Machine-learning estimates, not calculations

When a film of Sn(100) (I41/amd) on BiCuS2(001) (Pnma) is calculated with ML-estimated r2SCAN+rVV10 (remark: this method failed a lab check: work of separation), the work of separation per unit area is 0.52 J/m². When a film of Fe(111) (Im-3m) on Ta5Si3(110) (I4/mcm) is calculated with ML-estimated r2SCAN+rVV10, the work of separation per unit area is 4.5 J/m². When a film of TiW(111) (Fd-3m) [bcc (111)] on NbN(100) (Fm-3m) is calculated with ML-estimated r2SCAN+rVV10, the work of separation per unit area is 3.65 J/m². When a film of AcH2(111) (Fm-3m) on Cu2S(100) (P43212) is calculated with ML-estimated r2SCAN+rVV10 (remark: this method failed a lab check: work of separation), the work of separation per unit area is 2.01 J/m². We ran ML-estimated r2SCAN+rVV10 on P6/mmm YCo5(11-21) on Pn-3m Ag2O(110) (remark: this method failed a lab check: work of separation) and found that its work of separation per unit area is 3.52 J/m². When a film of MoO2(101) (P42/mnm) on LiO(11-20) (P63/mmc) is calculated with ML-estimated r2SCAN+rVV10 (remark: this method failed a lab check: work of separation), the work of separation per unit area is 1.89 J/m². When a film of Cu(111) (Fm-3m) on Y5Si3(10-10) (P63/mcm) is calculated with ML-estimated r2SCAN+rVV10, the work of separation per unit area is 2.91 J/m². We ran ML-estimated r2SCAN+rVV10 on a film of Ti(10-10) (P63/mmc) on RbTmS2(10-11) (R-3m) (remark: this method failed a lab check: work of separation) and found that its work of separation per unit area is 1.52 J/m². We ran ML-estimated r2SCAN+rVV10 on a film of HfSi(001) (Pnma) on HoTl(110) (Pm-3m) and found that its work of separation per unit area is 2.25 J/m². When the Pt(111)/TaN-terminated Ta2N(11−21) interface is calculated with ML-estimated r2SCAN+rVV10 (remark: this method has passed no lab check, and failed one on pairs that react), the interface separation energy is 5.04 J/m². We ran ML-estimated r2SCAN+rVV10 on a film of YbIn(111) (Pm-3m) on V3S(101) (I-42m) and found that its work of separation per unit area is 2.52 J/m². We ran ML-estimated r2SCAN+rVV10 on a film of NaInS2(10-14) (R-3m) on BeAl2O4(100) (Pnma) and found that its work of separation per unit area is 0.9 J/m². We ran ML-estimated r2SCAN+rVV10 on a film of PrH2(111) (Fm-3m) on ZrH2(101) (I4/mmm) and found that its work of separation per unit area is 1.41 J/m². When a film of WSi2(110) (I4/mmm) on RbLuSe2(11-20) (R-3m) is calculated with ML-estimated r2SCAN+rVV10 (remark: this method failed a lab check: work of separation), the work of separation per unit area is 1.12 J/m². When the Os(0001)/WSi2(001) interface is calculated with ML-estimated r2SCAN+rVV10 (remark: this method has passed no lab check, and failed one on pairs that react), the interface separation energy is 4.66 J/m². When a film of AgScO2(01-12) (R-3m) on Li3As(10-10) (P63/mmc) is calculated with ML-estimated r2SCAN+rVV10, the work of separation per unit area is 0.71 J/m². We ran ML-estimated r2SCAN+rVV10 on the Al(111)/Ta-terminated Ta2AlC(0001) interface (remark: this method has passed no lab check, and failed one on pairs that react) and found that its interface separation energy is 3.96 J/m². We ran ML-estimated r2SCAN+rVV10 on a film of Mo(111) (Im-3m) on HfTe2(0001) (P-3m1) and found that its work of separation per unit area is 1.52 J/m². When a film of Pd(111) (Fm-3m) on TeO3(0001) (R-3c) is calculated with ML-estimated r2SCAN+rVV10 (remark: this method failed a lab check: work of separation), the work of separation per unit area is 2.64 J/m². We ran ML-estimated r2SCAN+rVV10 on a film of ScAl3(110) (Pm-3m) on TiTc(100) (Pm-3m) and found that its work of separation per unit area is 4.24 J/m². When Fm-3m ThN(100) on Fd-3m LaNi2(111) is calculated with ML-estimated r2SCAN+rVV10, the work of separation per unit area is 1.89 J/m². When Fm-3m Th(111) on P63/mmc Er(0001) is calculated with ML-estimated r2SCAN+rVV10, the work of separation per unit area is 2.5 J/m². We ran ML-estimated r2SCAN+rVV10 on a film of CoAl(110) (Pm-3m) on LaGa2(10-11) (P6/mmm) and found that its work of separation per unit area is 2.58 J/m². When a film of NbPd3(001) (I4/mmm) on Yb(110) (Fm-3m) is calculated with ML-estimated r2SCAN+rVV10, the work of separation per unit area is 2.56 J/m². When a film of VN(100) (Fm-3m) on SrCaSi(001) (Pnma) is calculated with ML-estimated r2SCAN+rVV10 (remark: this method failed a lab check: work of separation), the work of separation per unit area is 1.06 J/m². When a film of Ge(111) (Fd-3m) on Ca3GeO(110) (Imma) is calculated with ML-estimated r2SCAN+rVV10, the work of separation per unit area is 1.96 J/m². When a film of YAg(110) (Pm-3m) on NaErS2(10-14) (R-3m) is calculated with ML-estimated r2SCAN+rVV10 (remark: this method failed a lab check: work of separation), the work of separation per unit area is 1.23 J/m². We ran ML-estimated r2SCAN+rVV10 on a film of Bi2O2Se(103) (I4/mmm) on AlInAs2(112) (P-4m2) [zincblende (110)] and found that its work of separation per unit area is 1.18 J/m². We ran ML-estimated r2SCAN+rVV10 on a film of BaSnO3(100) (Pm-3m) on InGaSb2(001) (P-4m2) [zincblende (100)] and found that its work of separation per unit area is 1.2 J/m². We ran ML-estimated r2SCAN+rVV10 on a film of Ti2O(0001) (P-3m1) on AlP(111)A (F-43m) (remark: this method failed a lab check: work of separation) and found that its work of separation per unit area is 3.19 J/m². When a film of TbHg(100) (Pm-3m) on BiVO4(010) (Pbcn) is calculated with ML-estimated r2SCAN+rVV10 (remark: this method failed a lab check: work of separation), the work of separation per unit area is 3.18 J/m². We ran ML-estimated r2SCAN+rVV10 on a film of TiSe(10-10) (P63/mmc) on CsS(011) (Immm) (remark: this method failed a lab check: work of separation) and found that its work of separation per unit area is 0.23 J/m².